{"compound": "Hf2Sn2Ge2RhAu7", "space_group": "I-42m", "method": "ML-r2SCAN meta-GGA", "bulk modulus K [GPa]": 121}
{"compound": "RhLi3", "space_group": "Cmcm", "method": "ML-r2SCAN meta-GGA", "enthalpy of formation [eV/atom]": -0.11}
{"compound": "B2SO6", "space_group": "I-42m", "system": "Cl on the O site (Cl_O)", "method": "ML-r²SCAN with HSE06 band edges", "remark": "further charges may be stable", "E(0/+) - E_VBM [eV]": 4.30}
{"compound": "melt-quenched amorphous Si0.47Al0.37Zr0.16O0.91N0.6", "method": "ML-r2SCAN meta-GGA", "remark": "a learned potential made the glass", "εs": 10.1}